# ML estimates for real and hypothetical materials

According to ML-HSE06 with spin–orbit coupling, the interface of Ga₀.₂₅In₀.₇₅As with In₀.₅Al₀.₅As₀.₈₁₂₅P₀.₁₈₇₅, pseudomorphic on GaAs(110) (remark: this method failed a lab check) has a conduction band discontinuity ΔE_c (positive if higher in the second layer) of 0.58 eV.
According to ML-HSE06 with spin–orbit coupling, the interface of GaP₀.₈₇₅As₀.₁₂₅ with In₀.₁₈₇₅Al₀.₅Ga₀.₃₁₂₅P, pseudomorphic on Al₀.₆₈₇₅Ga₀.₃₁₂₅P(110) (remark: this method failed a lab check) has a conduction band discontinuity ΔE_c (positive if higher in the second layer) of -0.41 eV.
At the ML-HSE06 with spin–orbit coupling level, the interface of Ga₀.₇₅In₀.₂₅As with Ge, pseudomorphic on ZnSe(001) (remark: this method failed a lab check) shows a conduction band discontinuity ΔE_c (positive if higher in the second layer) of 0.25 eV.
According to ML-HSE06 with spin–orbit coupling, the interface of Ge₀.₁₂₅Si₀.₈₇₅ with Ge₀.₀₃₁₂₅Si₀.₉₆₈₇₅, pseudomorphic on Si(110) (remark: this method failed a lab check) has a conduction band discontinuity ΔE_c (positive if higher in the second layer) of -0.02 eV.
According to ML-HSE06 with spin–orbit coupling, the interface of Al₀.₃₁₂₅Ga₀.₆₈₇₅As₀.₆₈₇₅P₀.₃₁₂₅ with GaP₀.₁₈₇₅As₀.₈₁₂₅, pseudomorphic on Ge(110) (remark: this method failed a lab check) has a conduction band discontinuity ΔE_c (positive if higher in the second layer) of -0.26 eV.
According to ML-HSE06 with spin–orbit coupling, Al0.625Ga0.375As0.9375P0.0625/In0.375Al0.625As0.8125Sb0.1875 on In0.77Ga0.23P(110) (remark: this method failed a lab check) has a conduction band discontinuity ΔE_c (positive if higher in the second layer) of -0.10 eV.
At the ML-HSE06 with spin–orbit coupling level, the interface of GaSb₀.₅₆₂₅As₀.₄₃₇₅ with AlP₀.₆₂₅As₀.₃₇₅, pseudomorphic on GaP(110) (remark: this method failed a lab check) shows a conduction band discontinuity ΔE_c (positive if higher in the second layer) of -0.01 eV.
According to ML-HSE06 with spin–orbit coupling, the interface of GaP₀.₂₅As₀.₇₅ with Al₀.₆₈₇₅In₀.₃₁₂₅P, pseudomorphic on AlAs(001) (remark: this method failed a lab check) has a conduction band discontinuity ΔE_c (positive if higher in the second layer) of -0.12 eV.
At the ML-HSE06 with spin–orbit coupling level, the interface of Al₀.₅₆₂₅Ga₀.₄₃₇₅As₀.₀₆₂₅Sb₀.₉₃₇₅ with InP, pseudomorphic on In₀.₇₅Al₀.₂₅As(001) (remark: this method failed a lab check) shows a conduction band discontinuity ΔE_c (positive if higher in the second layer) of -0.78 eV.
According to ML-HSE06 with spin–orbit coupling, the interface of In₀.₃₁₂₅Al₀.₃₁₂₅Ga₀.₃₇₅As₀.₄₃₇₅Sb₀.₅₆₂₅ with InP, pseudomorphic on GaAs(001) (remark: this method failed a lab check) has a conduction band discontinuity ΔE_c (positive if higher in the second layer) of -0.28 eV.
According to ML-HSE06 with spin–orbit coupling, the interface of Ga₀.₇₅In₀.₂₅Sb with In₀.₁₂₅Al₀.₈₇₅As₀.₁₈₇₅Sb₀.₈₁₂₅, pseudomorphic on In₀.₈₇₅Al₀.₁₂₅As(001) (remark: this method failed a lab check) has a conduction band discontinuity ΔE_c (positive if higher in the second layer) of 0.39 eV.
At the ML-HSE06 with spin–orbit coupling level, the interface of Si₀.₅Ge₀.₃₇₅Sn₀.₁₂₅ with Ge₀.₄₃₇₅Si₀.₅₆₂₅, pseudomorphic on Si₀.₅Ge₀.₅(110) (remark: this method failed a lab check) shows a conduction band discontinuity ΔE_c (positive if higher in the second layer) of 0.15 eV.
According to ML-HSE06 with spin–orbit coupling, the interface of In₀.₃₇₅Ga₀.₆₂₅As₀.₅₆₂₅Sb₀.₄₃₇₅ with AlSb₀.₃₇₅As₀.₆₂₅, pseudomorphic on InP(001) (remark: this method failed a lab check) has a conduction band discontinuity ΔE_c (positive if higher in the second layer) of 0.52 eV.
According to ML-HSE06 with spin–orbit coupling, the interface of Ga₀.₈₁₂₅Al₀.₁₈₇₅Sb with InSb₀.₃₇₅P₀.₆₂₅, pseudomorphic on AlSb(001) (remark: this method failed a lab check) has a conduction band discontinuity ΔE_c (positive if higher in the second layer) of -0.56 eV.
At the ML-HSE06 with spin–orbit coupling level, the interface of Mg₀.₂₅Cd₀.₇₅Te with Cd₀.₉₃₇₅Hg₀.₀₆₂₅Te, pseudomorphic on InAs(110) (remark: this method failed a lab check) shows a conduction band discontinuity ΔE_c (positive if higher in the second layer) of -0.26 eV.
According to ML-HSE06 with spin–orbit coupling, the interface of In₀.₅Al₀.₅As₀.₅₆₂₅P₀.₄₃₇₅ with Ga₀.₇₅In₀.₂₅As, pseudomorphic on GaAs₀.₆₂₅P₀.₃₇₅(001) (remark: this method failed a lab check) has a conduction band discontinuity ΔE_c (positive if higher in the second layer) of -0.29 eV.
At the ML-HSE06 with spin–orbit coupling level, the interface of In₀.₃₁₂₅Al₀.₃₁₂₅Ga₀.₃₇₅N with Ga₀.₆₂₅In₀.₃₇₅N, pseudomorphic on GaN(101̄0) (remark: this method failed a lab check) shows a conduction band discontinuity ΔE_c (positive if higher in the second layer) of -0.44 eV.
According to ML-HSE06 with spin–orbit coupling, the interface of Zn₀.₆₈₇₅Mg₀.₃₁₂₅O with Ga₀.₂₅Al₀.₇₅N, pseudomorphic on GaN(0001) (remark: this method failed a lab check) has a conduction band discontinuity ΔE_c (positive if higher in the second layer) of 0.87 eV.
According to ML-HSE06 with spin–orbit coupling, the interface of In₀.₂₅Ga₀.₇₅As₀.₁₈₇₅Sb₀.₈₁₂₅ with Ga₀.₆₂₅Al₀.₃₇₅P, pseudomorphic on In₀.₆₂₅Al₀.₃₇₅P(001) (remark: this method failed a lab check) has a conduction band discontinuity ΔE_c (positive if higher in the second layer) of -0.10 eV.
According to ML-HSE06 with spin–orbit coupling, the interface of Mg₀.₆₂₅Hg₀.₃₇₅Te with Cd₀.₃₁₂₅Mg₀.₆₈₇₅S₀.₁₈₇₅Te₀.₈₁₂₅, pseudomorphic on CdTe(001) (remark: this method failed a lab check) has a conduction band discontinuity ΔE_c (positive if higher in the second layer) of 0.41 eV.
At the ML-HSE06 with spin–orbit coupling level, Al0.5Ga0.5As/AlP0.6875Sb0.3125 on InP(110) (remark: this method failed a lab check) shows a conduction band discontinuity ΔE_c (positive if higher in the second layer) of 0.00 eV.
At the ML-HSE06 with spin–orbit coupling level, the interface of Ga₀.₈₁₂₅In₀.₁₈₇₅As with Si, pseudomorphic on GaAs(001) (remark: this method failed a lab check) shows a conduction band discontinuity ΔE_c (positive if higher in the second layer) of -0.43 eV.
At the ML-HSE06 with spin–orbit coupling level, the interface of AlSb₀.₂₅As₀.₇₅ with In₀.₀₆₂₅Al₀.₉₃₇₅As₀.₅₆₂₅Sb₀.₄₃₇₅, pseudomorphic on InP(001) (remark: this method failed a lab check) shows a conduction band discontinuity ΔE_c (positive if higher in the second layer) of 0.19 eV.
According to ML-HSE06 with spin–orbit coupling, Al0.625Ga0.375P0.3125Sb0.6875/In0.8125Al0.1875As0.0625P0.9375 on InP(001) (remark: this method failed a lab check) has a conduction band discontinuity ΔE_c (positive if higher in the second layer) of -0.41 eV.
According to ML-HSE06 with spin–orbit coupling, Al0.875Ga0.125Sb/InAs0.4375P0.5625 on InP0.8125Sb0.1875(001) (remark: this method failed a lab check) has a conduction band discontinuity ΔE_c (positive if higher in the second layer) of -0.99 eV.
According to ML-HSE06 with spin–orbit coupling, the interface of Ga₀.₄₃₇₅In₀.₅₆₂₅As with In₀.₃₁₂₅Ga₀.₆₈₇₅As₀.₄₃₇₅P₀.₅₆₂₅, pseudomorphic on GaAs(001) (remark: this method failed a lab check) has a conduction band discontinuity ΔE_c (positive if higher in the second layer) of 0.44 eV.
At the ML-HSE06 with spin–orbit coupling level, the interface of In₀.₅Al₀.₃₁₂₅Ga₀.₁₈₇₅As with Al₀.₉₃₇₅In₀.₀₆₂₅As, pseudomorphic on In₀.₁₈₇₅Al₀.₈₁₂₅Sb(001) (remark: this method failed a lab check) shows a conduction band discontinuity ΔE_c (positive if higher in the second layer) of 0.43 eV.
According to ML-HSE06 with spin–orbit coupling, the interface of In₀.₃₁₂₅Ga₀.₆₈₇₅As₀.₃₁₂₅Sb₀.₆₈₇₅ with InAs, pseudomorphic on GaSb(110) (remark: this method failed a lab check) has a conduction band discontinuity ΔE_c (positive if higher in the second layer) of -0.51 eV.
At the ML-HSE06 with spin–orbit coupling level, the interface of InSb₀.₅As₀.₅ with Al₀.₈₁₂₅Ga₀.₁₈₇₅As₀.₀₆₂₅Sb₀.₉₃₇₅, pseudomorphic on InAs(110) (remark: this method failed a lab check) shows a conduction band discontinuity ΔE_c (positive if higher in the second layer) of 0.97 eV.
According to ML-HSE06 with spin–orbit coupling, InAs/GaAs0.5625P0.4375 on GaAs(001) (remark: this method failed a lab check) has a conduction band discontinuity ΔE_c (positive if higher in the second layer) of 0.84 eV.
At the ML-HSE06 with spin–orbit coupling level, the interface of In₀.₀₆₂₅Al₀.₇₅Ga₀.₁₈₇₅Sb with Cd₀.₆₈₇₅Mg₀.₃₁₂₅S₀.₂₅Te₀.₇₅, pseudomorphic on InP(001) (remark: this method failed a lab check) shows a conduction band discontinuity ΔE_c (positive if higher in the second layer) of -0.37 eV.
According to ML-HSE06 with spin–orbit coupling, the interface of In₀.₄₃₇₅Al₀.₂₅Ga₀.₃₁₂₅P with In₀.₅Al₀.₅As₀.₈₇₅Sb₀.₁₂₅, pseudomorphic on GaP₀.₅₆₂₅Sb₀.₄₃₇₅(001) (remark: this method failed a lab check) has a conduction band discontinuity ΔE_c (positive if higher in the second layer) of -0.18 eV.